Machine-learning estimates, not calculations

1. BN (F-43m), niobium on the boron site next to interstitial potassium: ML-predicted HSE06 (remark: shallow levels aren't counted) ε(+3/+2) above the valence band maximum 2.03 eV
2. HfZrO4 (Pc), B on Hf's site next to interstitial Cr, an ordered alloy: estimated HSE06 (remark: shallow levels aren't counted) +5/+3 level relative to the VBM 0.86 eV
3. polar orthorhombic HfO2, interstitial Co next to interstitial O: estimated HSE06 (remark: shallow levels aren't counted) position of the 0/-1 level above the VBM 3.27 eV
4. monoclinic ZrO2, complex of C at a Zr site and Te at an O site: estimated HSE06 (remark: shallow levels aren't counted) energy of the 0/-2 transition above the valence band top 4.25 eV
5. β-Si3N4, Ca substituting for Si paired with Fe at a Si site: ML-predicted HSE06 (remark: shallow levels aren't counted) ε(-3/-4) above the valence band maximum 4.87 eV
6. α-quartz SiO2 (P3221), nearest-neighbour configuration of the Zn-on-Si substitution and a single P atom replacing Si: ML-estimated HSE06 (remark: shallow levels aren't counted) ε(+1/0) above the valence band maximum 0.86 eV
7. diamond-cubic Ge (Fd-3m), nearest-neighbour configuration of the Ag-on-Ge substitution and the P-on-Ge substitution: estimated HSE06 (remark: shallow levels aren't counted) energy of the 0/-1 transition above the valence band top 0.34 eV
8. CuAu-type InGaAs2, interstitial Ga in the first coordination shell of one Na atom in an interstitial position, an ordered alloy: ML-HSE06 (remark: shallow levels aren't counted) (+2/0) level measured from the valence band maximum 0.56 eV
9. wurtzite GaN, Hf at a site normally held by Ga immediately neighbouring a single Ca atom replacing Ga: surrogate HSE06 (remark: shallow levels aren't counted) +1/0 thermodynamic level (from VBM) 0.15 eV
10. 3C-SiC, Au on C's site next to Co on C's site: ML-predicted HSE06 (remark: shallow levels aren't counted) ε(-1/-2) above the valence band maximum 1.95 eV
11. diamond cubic Si (Fd-3m), Se on Si's site next to interstitial Fe: estimated HSE06 (remark: shallow levels aren't counted) ε(+1/0) above the valence band maximum 0.76 eV
12. hexagonal La2O3 (P-3m1), Lu on La's site next to N on O's site: ML-estimated HSE06 (remark: shallow levels aren't counted) transition level above valence band (+5/+4) 1.24 eV